Surrogate-model predictions for real and hypothetical materials (not first-principles results)

Q: What does ML-r²SCAN+U give for Ga2Ni2O5 in C2, #5?
A: The estimated band gap is 2.2 eV.

Task: estimate the ML-r²SCAN+rVV10 result for Cu2FeGeAs3 in P2/c, #13.
Answer: estimated band gap 0.0 eV

Task: estimate the ML-DFT-r2SCAN result for Ga2InZnSr in R3m, #160.
Answer: estimated band gap 0.0 eV

Task: estimate the ML-DFT-r2SCAN result for NbTi2O6 in I4_1/amd, #141.
Answer: estimated band gap 0.0 eV

Q: What does ML-DFT-r2SCAN give for FrAs2P2NO13 in C2/m, #12?
A: The estimated band gap is 3.1 eV.

Task: estimate the ML-DFT-PBEsol result for Co5CrSc10C12 in R3m, #160.
Answer: estimated band gap 0.0 eV

Q: What does ML-DFT-r2SCAN give for Cu3CoHf8 in P4/mmm, #123?
A: The estimated band gap is 0.0 eV.

Q: What does ML-DFT-r2SCAN give for Ag2SrAs2 in P4/nmm, #129?
A: The estimated band gap is 0.0 eV.